Machine-learning estimates, not calculations

| compound | method | remark | work of separation [J/m^2] |
|---|---|---|---|
| TlAsS₂(001) on Ba₂TiO₄(001) | estimated r2SCAN+rVV10 | - | 0.57 |
| Rh(111) on Al-ended Nb2AlC(0001) (211 MAX structure) | estimated r2SCAN+rVV10 | this method has passed no lab check, and failed one on pairs that react | 5.19 |
| HoS(100) on CuSbS₂(001) | estimated r2SCAN+rVV10 | this method failed a lab check: work of separation | 1.32 |
| Ga₄GeO₈(201̄) on RbLaSe₂(0001) | estimated r2SCAN+rVV10 | - | 0.54 |
| rhombohedral LaAlO₃(011̄2) on CeO₂(110) | estimated r2SCAN+rVV10 | - | 1.31 |
| Nb₃S₄(101̄0) on V₃B₂(201) | estimated r2SCAN+rVV10 | - | 2.45 |
| CaMg₂N₂(101̄1) on TlInTe₂(110) | estimated r2SCAN+rVV10 | - | 0.61 |
| Sr(001) on top of VC(110) | estimated r2SCAN+rVV10 | this method has passed no lab check, and failed one on pairs that react | 2.46 |
| P42/mnm Ti2N(111) on Pnma Ca3SiO(100) | estimated r2SCAN+rVV10 | this method failed a lab check: work of separation | 1.26 |
| LaBi(100) on NiTe₂(0001) | estimated r2SCAN+rVV10 | - | 0.85 |
| Co₂FeAl(111) on Fe₃Al₂Si₄(021) | estimated r2SCAN+rVV10 | - | 4.42 |
| YH₂(111) on Bi₃Se₄(0001) | estimated r2SCAN+rVV10 | - | 1.93 |
| Mn₂Au(001) on CaTiO₃(010) | estimated r2SCAN+rVV10 | this method failed a lab check: work of separation | 1.99 |
| Sr(111) on top of Sc₂Si₂O₇(110) | estimated r2SCAN+rVV10 | this method failed a lab check: a work of adhesion's change between two substrates | 0.78 |
| Pm-3m ThRh3(110) on Pnma SrZrO3(001) | estimated r2SCAN+rVV10 | this method failed a lab check: work of separation | 2.26 |
| Rh(111) on top of Mo₂C(101) | estimated r2SCAN+rVV10 | this method has passed no lab check, and failed one on pairs that react | 4.53 |
| CoSi(111) on CsICl₂(011̄2) | estimated r2SCAN+rVV10 | this method failed a lab check: work of separation | 1.3 |
| Pt₃Sn(111) on top of C54-type TiSi₂(111) | estimated r2SCAN+rVV10 | this method has passed no lab check, and failed one on pairs that react | 3.03 |
| CrB₄(001) on Pd₇Se₂(100) | estimated r2SCAN+rVV10 | - | 3.48 |
| C2221 BaNb2O6(021) on Fm-3m KH(100) | estimated r2SCAN+rVV10 | - | 0.46 |
| Ca₂SiO₄(100) on ScAlN₂(110) [wurtzite (10-10)] | estimated r2SCAN+rVV10 | - | 2.1 |
| Fm-3m Pb(100) on Pnnm CaBr2(010) | estimated r2SCAN+rVV10 | this method failed a lab check: work of separation | 0.21 |
| VRh₃(100) on W₂B(001) | estimated r2SCAN+rVV10 | - | 6.7 |
| Cr₃Si(111) on TbHg(111) | estimated r2SCAN+rVV10 | - | 3.43 |